Machine-learning estimates, not calculations

AgI(110) [F-43m]/ZnSe₂(100) [Pa-3] stack by ML-estimated r2SCAN+rVV10 => separation work 0.37 J/m^2
Cd(0001) [P6₃/mmc]/K(100) [Im-3m] stack by ML-estimated r2SCAN+rVV10 => separation work 0.61 J/m^2
NaCl(110) [Fm-3m]/GaN(110) [F-43m] stack by ML-estimated r2SCAN+rVV10 => separation work 0.73 J/m^2
W(110) in contact with Sr-terminated orthorhombic perovskite-type SrHfO₃(101) by ML-estimated r2SCAN+rVV10 (remark: this method failed a lab check: a work of adhesion's change between two substrates) => ideal work of separation (W_sep) 1.18 J/m^2
P-6m2 WN(10-10) on I-42d CdGeAs2(100) by ML-estimated r2SCAN+rVV10 (remark: this method failed a lab check: work of separation) => separation work 0.79 J/m^2
MgBr₂(0001) [P-3m1]/RbHoS₂(11-20) [R-3m] stack by ML-estimated r2SCAN+rVV10 => separation work 0.22 J/m^2
BaSnO₃(110) [Pm-3m]/B₆P(10-11) [R-3m] stack by ML-estimated r2SCAN+rVV10 => separation work 3.29 J/m^2
Cs₂PtC₂(10-10) [P-3m1]/AgAlS₂(103) [I-42d] stack by ML-estimated r2SCAN+rVV10 => separation work 0.65 J/m^2